{"compound": "tetragonal Sr2ZnN2 (001) on trigonal B2O3 (01-11)", "method": "ML-r²SCAN+rVV10", "remark": "this method failed a lab check", "work of separation [J m⁻²]": 0.72}
{"compound": "Al2Zn3Cr6CdSe16", "space_group": "P1, No. 1", "method": "ML-r²SCANh", "remark": "without LO-TO splitting", "maximum zone-center phonon frequency (no LO-TO splitting) [cm-1]": 358}
{"compound": "ZrScN2", "space_group": "P4/mmm, No. 123", "system": "neutral vacancy on the N sublattice, N-rich", "method": "ML-DFT (r2SCAN)", "E_form [eV]": 4.21}
{"compound": "BeYAgSe3", "space_group": "Pnma", "system": "(001) surface", "method": "ML-DFT (r2SCAN)", "E_vac − E_VBM [eV]": 5.80}
{"compound": "Ta2NbSi", "space_group": "Cmcm", "method": "ML-DFT (r2SCAN)", "plasma energy ħω_p [eV]": 3.60}
{"compound": "LuAlGa2As4", "space_group": "C2/c", "method": "ML-hybrid DFT (HSE06)", "high-frequency relative permittivity": 11.2}
{"compound": "a-(Al2O3)0.85(B2O3)0.15", "method": "ML-DFT (r2SCAN)", "remark": "a learned potential made the glass", "static relative permittivity": 7.8}
{"compound": "Ag2GaAlSe4", "space_group": "I-4, No. 82", "system": "Ir on the Ga site, optimal growth conditions for forming the defect", "method": "ML-r²SCAN+rVV10 with HSE06 band edges", "remark": "further charges may be stable", "formation energy ΔEf with the Fermi level at the center of the bandgap [eV]": 1.92}
{"compound": "a-In15Sb3Te82", "method": "ML-r²SCAN+rVV10", "remark": "a learned potential made the glass", "gravimetric density [g/cm3]": 5.80}
{"compound": "ZnSiGeO5", "space_group": "Pnma, No. 62", "method": "ML-DFT (r2SCAN)", "B0 [GPa]": 128}
{"compound": "SrZnMnTe3", "space_group": "P21/c, No. 14", "method": "ML-r²SCAN+rVV10", "electron effective mass m* [mₑ]": 0.76}
{"compound": "La7Mg3Rh2", "space_group": "Cm, No. 8", "method": "ML-DFT (r2SCAN)", "estimated electronic band gap [eV]": 0.00}